Estimates for ideal, clean interfaces

crystal, method, remark, W_sep [J/m2]
tetragonal TiAl₃(112) on rhombohedral ZnPtF₆(011̄2), estimated r2SCAN+rVV10, this method failed a lab check: work of separation, 3.4